Estimated by a model fitted to DFT

{"formula": "BN", "sg": "F-43m", "case": "Nb on B's site next to Zr on B's site", "xc": "estimated HSE06", "complex binding energy, Nb_B(0) + Zr_B(+1) → Nb_B–Zr_B(+1) [eV]": 1.01}
{"formula": "2H-WS2", "sg": "P63/mmc", "case": "Y substituting for W and Zr at a site normally held by W on neighbouring sites", "xc": "estimated HSE06", "binding energy (attraction positive) for Y_W(-1) + Zr_W(0) → Y_W–Zr_W(-1) [eV]": 0.4}
{"formula": "wurtzite GaN", "sg": "P63mc", "case": "P on Ga's site next to interstitial N", "xc": "ML-predicted HSE06", "binding energy (positive if they attract) (P_Ga(+2) + N_i(-1) → P_Ga–N_i(+1)) [eV]": 2.54}
{"formula": "rutile SnO2", "case": "B_Sn-Lu_Sn pair", "xc": "surrogate HSE06", "binding energy in the neutral charge state [eV]": 1.43}
{"formula": "θ-Al2O3", "case": "Li on the Al sublattice next to a single O vacancy", "xc": "ML-estimated HSE06", "complex binding energy for total charge -2 [eV]": 0.45}
{"formula": "β-Si3N4", "sg": "P63/m", "case": "Zr_Si-O_i complex", "xc": "surrogate HSE06", "reaction energy gain for Zr_Si(0) + O_i(-2) → Zr_Si–O_i(-2) [eV]": 1.25}
{"formula": "monoclinic ZrO2", "case": "complex of a B_Zr substitution and a Mg_Zr substitution", "xc": "ML-estimated HSE06", "stabilization energy of the pair in B_Zr(-1) + Mg_Zr(-2) → B_Zr–Mg_Zr(-3) [eV]": 0.05}
{"formula": "alpha-SnO", "sg": "P4/nmm", "case": "H interstitial beside Zn at a Sn site", "xc": "estimated HSE06", "binding energy for Zn_Sn(-1) + H_i(+1) → Zn_Sn–H_i(0) [eV]": 0.64}
{"formula": "monoclinic HfO2", "case": "manganese atom occupying a hafnium site next to tungsten at a hafnium site", "xc": "surrogate HSE06", "binding energy associated with Mn_Hf(+1) + W_Hf(+2) → Mn_Hf–W_Hf(+3) [eV]": -0.29}
{"formula": "Hf0.5Zr0.5O2 in hafnia's polar orthorhombic form, with Hf and Zr in alternate (001) planes", "case": "S_O substitutional defect and the W-on-Hf substitution on neighbouring sites", "xc": "surrogate HSE06", "binding energy associated with S_O(0) + W_Hf(-1) → S_O–W_Hf(-1) [eV]": 0.81}
{"formula": "monoclinic Ga2O3", "case": "complex of P substituting for O and a Ta_Ga substitution", "xc": "surrogate HSE06", "energy released by the reaction P_O(+5) + Ta_Ga(+2) → P_O–Ta_Ga(+7) [eV]": -2.46}
{"formula": "rutile GeO2", "case": "Li on Ge's site next to P on O's site", "xc": "ML-predicted HSE06", "binding energy (positive if they attract) (Fermi level at the valence band's top) [eV]": 6.34}
{"formula": "alpha-quartz SiO2", "sg": "P3221", "case": "P on Si's site next to interstitial Be", "xc": "estimated HSE06", "binding energy when E_F lies at mid-gap [eV]": 0.17}
{"formula": "4H-SiC", "case": "B_C-Mg_Si complex", "xc": "ML-HSE06", "binding energy (positive if they attract) (between neutral defects) [eV]": 1.4}
{"formula": "hexagonal La2O3", "case": "Ag_La-Zr_La complex", "xc": "ML-estimated HSE06", "association energy for Ag_La(+1) + Zr_La(+1) → Ag_La–Zr_La(+2) [eV]": 0.3}
{"formula": "zinc-blende GaP", "case": "nearest-neighbour pair of the F_i defect and In at a site normally held by Ga", "xc": "ML-predicted HSE06", "binding energy (Fermi level at mid-gap) [eV]": 0.11}